{"formula": "P4/mmm TaRu(101) on I4/mcm BaTe2(101)", "xc": "ML-r2SCAN+rVV10", "remark": "this method failed a lab check", "interface separation energy [J m-2]": 2.29}
{"formula": "F-43m VFeSb(110) on Pnma PdGe(101)", "xc": "ML-r2SCAN+rVV10", "remark": "this method failed a lab check", "interface separation energy [J m-2]": 2.73}
{"formula": "Pnma SrIn2O4(001) on I41/amd YPO4(110), fit 2", "xc": "ML-r2SCAN+rVV10", "remark": "this method failed a lab check", "interface separation energy [J m-2]": 1.16}
{"formula": "trigonal Te(10-10) deposited on orthorhombic Sr2Ta2O7(010), fit 2", "xc": "ML-r2SCAN+rVV10", "remark": "this method failed a lab check", "interface separation energy [J m-2]": 0.32}
{"formula": "orthorhombic ZrGe2(010) deposited on tetragonal Nb5Te4(110), fit 2", "xc": "ML-r2SCAN+rVV10", "remark": "this method failed a lab check", "interface separation energy [J m-2]": 1.43}
{"formula": "zircon-type ZrSiO4(100) deposited on tetragonal Ta2Si(211)", "xc": "ML-r2SCAN+rVV10", "remark": "this method failed a lab check", "interface separation energy [J m-2]": 1.89}
{"formula": "P6/mmm LaCu2(10-10) on Pn-3m Ag2O(110)", "xc": "ML-r2SCAN+rVV10", "remark": "this method failed a lab check", "interface separation energy [J m-2]": 4.28}
{"formula": "rhombohedral CdCN2(01-12) deposited on tetragonal BiOF(001)", "xc": "ML-r2SCAN+rVV10", "remark": "this method failed a lab check", "interface separation energy [J m-2]": 0.49}